Machine-learning estimates, not calculations

α-quartz GeO2 in P3121, N on O's site next to Se on O's site by ML-HSE06 (remark: shallow levels aren't counted) => (0/−1) acceptor level above the valence band 3.57 eV
molybdenite (MoS2) in P63/mmc, Mg dopant on a Mo site adjacent to a Ti dopant on a Mo site (Mg(Mo)–Ti(Mo)) by surrogate HSE06 (remark: shallow levels aren't counted) => (−1/−2) double acceptor level above the valence band 0.72 eV
4H-SiC in P63mc, Na on C's site next to S on Si's site by ML-estimated HSE06 => pairing energy for Na(C)′′ + S(Si)^{×} → (Na(C)-S(Si))′′ (isolated defects minus complex) 2.61 eV
α-Al2O3 in R-3c, Cl dopant on an O site adjacent to a S dopant on an O site (Cl(O)–S(O)) by ML-estimated HSE06 => pairing energy for neutral pair from neutral constituents (isolated defects minus complex) 0.43 eV
monoclinic Ga2O3, As dopant on an O site adjacent to a Ca dopant on a Ga site (As(O)–Ca(Ga)) by estimated HSE06 => pairing energy for Fermi level at the host's own trapped hole's level (isolated defects minus complex) 1.82 eV
Y2O3 in Ia-3, Se migration by the vacancy mechanism, bixbyite, on O's site, paired with a vacancy of O, charge -2 by ML-estimated r2SCAN => migration barrier 2.84 eV
wurtzite BeO, Li dopant on a Be site adjacent to a vacancy on the Be sublattice (Li(Be)–V(Be)) by surrogate HSE06 => pairing energy for EF = Ev + Eg/2 (isolated defects minus complex) -1.16 eV
zircon (ZrSiO4), S dopant on an O site adjacent to a vacancy on the Zr sublattice (S(O)–V(Zr)) by ML-predicted HSE06 (remark: shallow levels aren't counted) => (−1/−2) double acceptor level above the valence band 2.48 eV
hexagonal GaN, As dopant on a N site adjacent to a W dopant on a Ga site (As(N)–W(Ga)) by surrogate HSE06 (remark: shallow levels aren't counted) => (+2/+1) double donor level above the valence band 1.82 eV
α-quartz SiO2 in P3221, Lu on Si's site next to interstitial Cr by estimated HSE06 => pairing energy for Lu(Si)^{×} + Cr(i)^{••} → (Lu(Si)-Cr(i))^{••} (isolated defects minus complex) 1.31 eV
bixbyite In2O3 in Ia-3, Fe dopant on an In site adjacent to a Na interstitial defect (Fe(In)–Na(i)) by surrogate HSE06 (remark: shallow levels aren't counted) => (+1/0) donor level below the conduction band 0.68 eV
cubic Sc2O3 in Ia-3, Ti on Sc's site next to interstitial O by ML-HSE06 => pairing energy for Ti(Sc)′ + O(i)′′ → (Ti(Sc)-O(i))′′′ (isolated defects minus complex) -0.15 eV
diamond-cubic Ge, substitutional Sn adjacent to a F interstitial defect (Sn(Ge)–F(i)) by ML-predicted HSE06 (remark: shallow levels aren't counted) => (+1/−1) transition level above the valence band 0.12 eV
zinc blende Si0.5Ge0.5, N dopant on a Si site adjacent to a Mn interstitial defect (N(Si)–Mn(i)), ordered alloy by ML-estimated HSE06 (remark: shallow levels aren't counted) => (+1/0) donor level above the valence band 0.45 eV
InGaZnO4 in P2/m, Al on In's site next to Al on Zn's site, an ordered alloy by ML-HSE06 => pairing energy for neutral pair from neutral constituents (isolated defects minus complex) -0.01 eV
zinc-blende InP in F-43m, interstitial N next to interstitial vanadium (V, which isn't a vacancy) by ML-predicted HSE06 => pairing energy for neutral pair from neutral constituents (isolated defects minus complex) 1.83 eV
2H-WSe2, Sr dopant on a W site adjacent to a H interstitial defect (Sr(W)–H(i)) by estimated HSE06 => pairing energy for Sr(W)′ + H(i)^{•} → (Sr(W)-H(i))^{×} (isolated defects minus complex) 0.98 eV
C in Fd-3m, substitutional Ga adjacent to substitutional Ge (Ga(C)–Ge(C)) by ML-estimated HSE06 => pairing energy for neutral pair from neutral constituents (isolated defects minus complex) -0.82 eV
wurtzite AlN, Cd dopant on an Al site adjacent to a vacancy on the N sublattice (Cd(Al)–V(N)) by ML-predicted HSE06 => pairing energy for n-type limit, EF = Ec (isolated defects minus complex) 0.64 eV
A-La2O3, Li dopant on a La site adjacent to a native O interstitial (Li(La)–O(i)) by surrogate HSE06 => pairing energy for Li(La)′′ + O(i)^{×} → (Li(La)-O(i))′′ (isolated defects minus complex) 0.44 eV
HfSiO4 in I41/amd, Al dopant on a Si site adjacent to a Cl interstitial defect (Al(Si)–Cl(i)) by ML-estimated HSE06 => pairing energy for Al(Si)^{×} + Cl(i)^{••} → (Al(Si)-Cl(i))^{••} (isolated defects minus complex) 1.15 eV
Cu2O in Pn-3m, Li dopant on a Cu site adjacent to a Te dopant on an O site (Li(Cu)–Te(O)) by ML-predicted HSE06 => pairing energy for Li(Cu)^{×} + Te(O)^{••} → (Li(Cu)-Te(O))^{••} (isolated defects minus complex) 0.7 eV
beta-Si3N4, B dopant on a Si site adjacent to a Ga dopant on a Si site (B(Si)–Ga(Si)) by ML-HSE06 (remark: shallow levels aren't counted) => (0/−1) acceptor level above the valence band 0.88 eV
zinc blende GaAs, Hf dopant on a Ga site adjacent to a F interstitial defect (Hf(Ga)–F(i)) by estimated HSE06 => pairing energy for p-type limit, EF = Ev (isolated defects minus complex) 0.24 eV